Estimates, from a fitted model

compound | ML-estimated static dielectric constant
Sr2CaGe2O7, 10.4
Cs₂SrV₂O₇, 9.6
PtSe, 14.6
S₀.₁₅Se₀.₈₅, 10.0
tetragonal EuSb₂ClO₄ (P4/mmm, tetragonal), 17.0
Te₀.₉₂S₀.₀₈, 40.1
TaBrO₂, 28.4
ZrTaAlO₆, 23.5
Yb₂Te₃, 17.6
K₃FeI₆, 6.6
Ba2Co0.98Zn0.02MoO6, 22.5
CsTi₂BiO₆, 71
Ba₄YB₃O₁₀, 11.7
CoMoIrO₆, 13.5
PbI₂O₆, 18.0
Gd₂(TeO₄)₃, 14.1